# Output of a DFT surrogate for known or invented materials (not calculations)

TiIr3 on InP(110); ML-DFT-r2SCAN; γ_int 0.68 J/m²
NbIr on an AlAs (110) substrate; ML-DFT-r2SCAN; γ_int 1.01 J/m²